Machine-learning estimates, not calculations

α-quartz SiO2, Lu_Si-H_i complex
functional: ML-estimated HSE06
fixed-charge binding energy for Lu_Si(-1) + H_i(-1) → Lu_Si–H_i(-2): -0.48 eV

h-BN (P63/mmc), nearest-neighbour configuration of substitutional F on the N site and a single B atom replacing N
functional: estimated HSE06
remark: shallow levels aren't counted
transition level above valence band (-1/-2): 4.87 eV

wurtzite ZnO, Mg replacing a Zn atom paired with a Mo atom occupying a Zn site
functional: ML-estimated HSE06
remark: shallow levels aren't counted
+2/+1 ionization level above the VBM: 1.86 eV

GaSb (F-43m), migration of interstitial W, zinc-blende, charge +1
functional: estimated HSE06
hopping barrier for long-range diffusion: 1.22 eV